Calculated results with some random noise added

1. 2H-WSe2 (space group P63/mmc), nitrogen substituting for selenium paired with a phosphorus atom occupying a selenium site: approximate HSE06 binding energy for all-neutral constituents 0.12 eV
2. wurtzite AlN, first-neighbour pair formed by Hf at a site normally held by Al and the C-on-N substitution: approximate HSE06 binding energy (positive if they attract) (C_N(+1) + Hf_Al(+1) + h⁺ → C_N–Hf_Al(+3)) -0.66 eV
3. monoclinic ZrO2, Sr at a site normally held by Zr paired with Sr occupying one Zr site at nearest-neighbour distance: approximate HSE06 binding energy for Sr_Zr(-2) + Sr_Zr(-2) → Sr_Zr–Sr_Zr(-4) -0.48 eV
4. monoclinic HfO2, Nb_Hf-V_O complex: approximate HSE06 charge-conserving binding energy for Nb_Hf(+1) + v_O(+1) → Nb_Hf–v_O(+2) 0.21 eV
5. 4H-SiC (space group P63mc), one N atom in an interstitial position in the first coordination shell of S occupying one C site: approximate HSE06 (remark: N_i can rearrange into a lower defect) binding energy with pair and constituents neutral 1.08 eV
6. zinc-blende GaAs (space group F-43m), Zn substituting for Ga and the Ga monovacancy on neighbouring sites: approximate HSE06 (remark: Zn_Ga–v_Ga can rearrange into a lower defect; v_Ga can rearrange into a lower defect) fixed-charge binding energy (q = -2) -0.06 eV
7. 2H-MoS2 (space group P63/mmc), N-on-S substitution in the first coordination shell of an empty S lattice site: approximate HSE06 binding energy for all-neutral constituents 0.78 eV
8. α-Al2O3, complex of C substituting for Al and a V_Al vacancy: approximate HSE06 (remark: the host may rearrange around C_Al–v_Al(-7); C_Al–v_Al(-7) may not be converged; the host may rearrange around C_Al(-3); v_Al can rearrange into a lower defect) fixed-charge binding energy (q = -7) -1.13 eV
9. zinc-blende InP, complex of a nitrogen atom occupying a phosphorus site and oxygen at a phosphorus site: approximate HSE06 binding energy (positive if they attract) (between neutral defects) 0.19 eV
10. InGaZnO4 (space group P2/m), Zn_Ga-V_In pair, an ordered alloy: approximate HSE06 (remark: Zn_Ga–v_In(0) can rearrange into a lower defect; the host may rearrange around Zn_Ga–v_In(0); Zn_Ga–v_In can rearrange into a lower defect; the host may rearrange around v_In(0)) binding energy (positive if they attract) (between neutral defects) 0.07 eV
11. cubic diamond (C), nearest-neighbor pair of sulfur substituting for carbon and a P_C substitution: approximate HSE06 (remark: P_C–S_C(+3) may not be converged) binding energy of the complex formed via P_C(+1) + S_C(+2) → P_C–S_C(+3) -3.12 eV
12. diamond-cubic Ge, complex of Ga on the Ge site and N replacing a Ge atom: approximate HSE06 binding energy (positive if they attract) (between neutral defects) 0.97 eV
13. α-quartz SiO2, Hf_Si substitutional defect and a single H interstitial side by side: approximate HSE06 neutral complex dissociation energy 0.2 eV
14. β-Si3N4, O_N substitution next to a vacant N site: approximate HSE06 fixed-charge binding energy (q = +2) -0.12 eV
15. Si2N2O (space group Cmc21), B on Si's site next to B on Si's site: approximate HSE06 (remark: the host may rearrange around B_Si–B_Si(+1)) fixed-charge binding energy (q = +1) 1.96 eV
16. zinc-blende SiGe, single B atom replacing Si with C substituting for Si as its nearest neighbour, an ordered alloy: approximate HSE06 (remark: B_Si–C_Si(-1) can rearrange into a lower defect; B_Si(-1) can rearrange into a lower defect; C_Si(0) can rearrange into a lower defect) neutral-state association energy 0.14 eV